About these data: all values are estimated by a machine-learned model of the named method and are neither calculated nor measured. Some random noise has been added.

Method: estimated r2SCAN; property: bulk-to-interface segregation energy; structure: the Ta2Ni (relaxed from COD 1524530)/Ge(100) heterointerface hosting substitutional C on the Ge site (remark: an idealized interface); value: -2.21 eV.
The incremental interstitial binding energy obtained with estimated HSE06 for interstitial B held at the vacancy-dopant cluster In3V in diamond-cubic germanium (remark: all defects neutral) is about 3.6 eV.
The estimated HSE06 number for the E_bind for neutral pair from neutral constituents (energy cost of separating the pair) of a F–Si defect pair (F_As–Si_In) in CuAu-I ordered In0.5Ga0.5As (chemically ordered alloy) is 0.35 eV.
[estimated r2SCAN] The segregation energy for a single Se atom replacing Si at the SiGe(100) face beneath a layer of EuSi2 (remark: an idealized interface) is about -1.36 eV.
Estimated r2SCAN puts the segregation energy per dopant atom for the N_Si substitutional defect at the CaGe (CrB type)/Si(100) interface (remark: an idealized interface) at -1.38 eV.
